Estimated by a model fitted to DFT

Formula; Functional; Remark; Ideal work of separation [J m⁻²]
film of Ba2NF (01-12) [R-3m] on As2Te3 (100) [C2/m]; surrogate r2SCAN+rVV10; -; 0.83
film of Pb (100) [Fm-3m] on SrMg2N2 (10-11) [P-3m1]; surrogate r2SCAN+rVV10; this method failed a lab check: work of separation; 0.69